Machine-learning estimates for known or invented materials.

With ML-RPBE, we obtain for Ca7Nb16C32(10-1) in Cm a H adsorption energy (RPBE) of -0.70 eV.

Calculations on BeAl2Se4 in Fd-3m with ML-r²SCAN yield an ε(0) of 12.1.

Calculations on CrTi3V2(PO4)6 in R3 with ML-r²SCAN+U yield an effective mass of a hole (m*h) of 28.3 m₀.

With ML-r²SCAN with HSE06's shift, we obtain for a-Cu0.11Ge0.15Te0.47Se0.27 (remark: a learned potential made the glass; this method failed a lab check) an estimated Tauc gap of 0.78 eV.

Calculations on GeSbS2 in Pmmm with ML-r²SCAN+rVV10 yield a plasma frequency ωp of 5.91 eV.

With ML-r²SCAN, we obtain for Ba8Hf3Cr4OsO24 in P-1 (remark: without LO-TO splitting) a top zone-centre optical mode of 807 cm-1.

With ML-r²SCAN, we obtain for Y4SiAgTe2 in P2/m a modulus of elasticity in shear of 32.8 GPa.

Calculations on Al/La-doped SiO₂ glass (15 cation % Al and 6 cation % La) with ML-r²SCAN+rVV10 (remark: a learned potential made the glass) yield a material density of 2.56 g/cm^3.

Calculations on Nb(110) on Ti2N(101) with ML-r²SCAN+rVV10 (remark: this method failed a lab check) yield a W_sep of 3.60 J m-2.

With ML-r²SCAN, we obtain for Ta2WCo2Al2(001) in I4/mmm a work function φ of 3.86 eV.

With ML-r²SCAN, we obtain for Sc6Ge2MnS6 in P4_2/mmc an estimated bandgap energy of 0.00 eV.

With ML-r²SCAN, we obtain for Mg2Pt3Si in R-3m a room-temperature resistivity of 17.1 micro-ohm cm.

With ML-r²SCAN, we obtain for Rb3Sb5 in P1 an E_f of -0.45 eV per atom.

Calculations on Sr2ZnTaO6 in C2/m with ML-r²SCAN yield a room-temperature resistivity of 60 micro-ohm cm.

Calculations on β-Al1.5Ga0.5O3/β-AlIn0.5Ga0.5O3 on β-In2Se3(−201) with an ML model of a dielectric-dependent hybrid + SOC (remark: this method failed a lab check) yield a valence band offset (β-Al1.5Ga0.5O3 relative to β-AlIn0.5Ga0.5O3) of -0.33 eV.

With ML-r²SCAN+rVV10 with HSE06 band edges, we obtain for Pn-3m Ag2O(110) on F-43m BeS(110) a valence band offset (Ag2O relative to BeS) of 0.94 eV.